crystal, space group, system, method, remark, charge-state transition level (-/0) referenced to the VBM [eV]
BiTaO4, I41/a, Ta on Bi's site, ML-DFT-HSE06, further charges may be stable, 4.1
Ge3 Ru2, "Pbcn, No. 60", Ga(Ge) center, ML-r2SCAN with HSE06 band edges, further charges may be stable, 0.0
B2 Ba1 O7 Sb2, "R32, No. 155", Ni(Sb) center, ML-DFT-HSE06, further charges may be stable, 1.3
Lu2 O4 Sr1, "Pca21, No. 29", Sr(Lu) center, ML-DFT-HSE06, further charges may be stable, 0.7
Ca1 Cu2 Ge1 S3 Te1, "Cm, No. 8", N(Te) center, ML-DD-RSH-CAM, further charges may be stable, 0.4
SrScInTe2S2, P222, O on Te's site, ML-DFT-HSE06, further charges may be stable, 1.6
Mg1 N2 Zr1, "R-3m, No. 166", Al(Zr) center, ML-r2SCAN with HSE06 band edges, further charges may be stable, 0.1
Ga2 P4 Si1 Zn1, "I-42m, No. 121", V(Ga) center, ML-r2SCAN with HSE06 band edges, further charges may be stable, 0.8